Learned estimates of DFT results (not simulated directly)

compound & symmetry & system & method & remark & (+/0) thermodynamic transition level below the conduction band edge [eV] \\
\hline
ZnMo2O7 & P21 & Co on Zn's site & ML-r2SCAN with HSE06 band edges & further charges may be stable & 3.03 \\
BaNbAsO6 & P-31c & C on O's site & ML-r2SCAN with HSE06 band edges & further charges may be stable & 0.96 \\
CuBaSCl & P4/nmm & vacancy on the Cl sublattice & ML-DD-RSH-CAM & further charges may be stable & 0.96 \\
Bi₂Zr₅Lu₂CaO₁₇ & Pnma & Lu self-interstitial & ML-HSE06 & further charges may be stable & 0.85 \\
Ta₅Hf₅Lu₃Y₂N₂₀ & P2₁/c & W substitutional on Ta & ML-r2SCAN with HSE06 band edges & further charges may be stable & 0.00 \\
KBaYMoO6 & F-43m & F on O's site & ML-HSE06 & further charges may be stable & 0.31 \\
BiHg₂In₃Te₈ & Pnma & H interstitial & ML-HSE06 & further charges may be stable & 0.11 \\
MgAs₄ & P4₁2₁2 & Te substitutional on As & ML-HSE06 & further charges may be stable & 0.20 \\